manganese monosilicide on β-Ga2O3 (-201) | ML-DFT-r2SCAN | interface energy per unit area: 1.26 J m⁻²
TiOs on silicon (110) | ML-DFT-r2SCAN | interface energy per unit area: 1.02 J m⁻²
TiCr2 on CdTe(110) | ML-DFT-r2SCAN | interface energy per unit area: 0.83 J m⁻²
CuAl on aluminum nitride (000-1) | ML-DFT-r2SCAN | interface energy per unit area: 1.89 J m⁻²
Ni3Ge on c-BN (001) | ML-DFT-r2SCAN | interface energy per unit area: 4.28 J m⁻²
Zr3Cu4Si2 on gallium phosphide (110) | ML-DFT-r2SCAN | interface energy per unit area: 0.26 J m⁻²
Ti2N on Ge(111) | ML-DFT-r2SCAN | interface energy per unit area: 1.03 J m⁻²
HfGa3 on AlGaSb2 (110) | ML-DFT-r2SCAN | interface energy per unit area: 1.02 J m⁻²
europium disilicide on O-terminated diamond (100) | ML-DFT-r2SCAN | interface energy per unit area: -3.81 J m⁻²
Nb2Se on silicon (110) | ML-DFT-r2SCAN | interface energy per unit area: 0.55 J m⁻²
Nb3Sb on O-terminated diamond (100) | ML-DFT-r2SCAN | interface energy per unit area: -3.29 J m⁻²
Nb6C5 on germanium (110) | ML-DFT-r2SCAN | interface energy per unit area: 1.10 J m⁻²
MoIr on InGaAs2 (110) | ML-DFT-r2SCAN | interface energy per unit area: 1.22 J m⁻²
Ti5Sn3 on silicon (110) | ML-DFT-r2SCAN | interface energy per unit area: -0.08 J m⁻²
Ta3Au on Si(001) | ML-DFT-r2SCAN | interface energy per unit area: 0.65 J m⁻²
Pt3Ga on zinc sulfide (001) | ML-DFT-r2SCAN | interface energy per unit area: 1.06 J m⁻²